ML-r²SCAN predicts that a NiCuYS₄(001) slab (P4₁22) has a work function of 5.5 eV.
ML-r2SCAN+rVV10 gives Sr2Y2As2P (I4/mmm) a formation energy of -1.4 eV/atom.
ML-r²SCAN predicts that Mg₂Ge₃O₈ (C2/m) has an electronic permittivity of 3.3.
ML-r2SCAN+rVV10 with HSE06 band edges gives the half-Heusler YPtSb(110)/hexagonal WSe₂(0001) heterojunction a valence offset (film less substrate) of 1.2 eV.
ML-r2SCAN+rVV10 predicts that Nb₆₂Ge₉As₂₉ glass (remark: a learned potential made the glass) has a density of 7.6 g/cm³.
ML-r2SCAN+rVV10 predicts that the In(101)/single-layer PtSe₂ junction has a unrelaxed work of separation of 0.6 J/m².
ML-r2SCAN+rVV10 gives Re(0001) on Nb2O5(110) (B-type pentoxide structure) (remark: this method failed a lab check) a work of separation of 1.5 J/m².
ML-DD-RSH-CAM gives Ba on Hg's site in BaHgSe2 (Pmc21) (remark: further charges may be stable) a transition level above valence band (+1/0) of 0.4 eV.
ML-r²SCAN gives the (110) surface of ScSb2 (Pnnm) a surface energy of 0.7 J/m2.
an ML model of the study of adsorption in HSE06 (starting from r2SCAN+rVV10's structures) gives the (0001) surface of BaCaGe2Ir4PdPt (P3m1) an adsorption energy of H by HSE06 of -0.6 eV.
ML-r²SCAN predicts that Sr₃Si₂B₆O₁₆ (P1̄) has a hole mass of 10 m_e.
ML-HSE predicts that MoZnCa₂N₄ (Pmn2₁) has an electronic permittivity of 5.3.
ML-r²SCAN gives a neutral O vacancy in RbTaTeO6 (P4122) (O-rich) a formation energy of 2.5 eV.
ML-r²SCAN predicts that RhVTi₂S₅O₅ (P2/c) has a bulk modulus of 69 GPa.
ML-r²SCAN predicts that KNaH₄Au₂ (R3̄m) (remark: without LO-TO splitting) has a highest zone-center phonon of 1932 cm-1.
ML-r2SCAN+rVV10 with HSE06 band edges predicts that Ag(001) in contact with fluorite-structured SrF₂(110) has an electron barrier of 4.0 eV.
ML-r²SCAN gives BiAgZnNaF₁₀ (I4̄) (temperature: 300 K) an isotopically pure lattice thermal conductivity of 1.0 W/(m K).
ML-r²SCAN predicts that (MgO)₀.₅₉₁(SiO₂)₀.₃₇₃(Sc₂O₃)₀.₀₃₆ glass (remark: a learned potential made the glass) has an estimated gap with tail states of 4.2 eV.
ML-r2SCAN+rVV10 gives copper(II) thiocyanate (P1̄) a formation energy of 0.2 eV/atom.
ML-r2SCAN+rVV10 with HSE06 band edges gives B₂₇-TiB(001)/rhombohedral KYS₂(101̄4) (remark: this method failed a lab check) an electron barrier of 0.5 eV.
ML-r2SCAN+rVV10 with HSE06 band edges gives the tetragonal AgAuF₄(100)/benitoite-type BaTiSi₃O₉(0001) heterojunction a valence offset (film less substrate) of 0.5 eV.
ML-r2SCAN with HSE06 band edges predicts that interstitial Sr in Mg₂SrAs₂ (P3̄m1) (remark: further charges may be stable) has a transition level above valence band (+1/0) of 1.9 eV.
ML-HSE predicts that Cl on O's site in Ca2Al2O5 (Fmmm) (remark: further charges may be stable) has a transition level above valence band (+1/0) of 4.7 eV.
ML-r2SCAN+rVV10 gives C₂₂H₂₀N₂O₈ (P1̄) an electron effective mass of 6 m_e.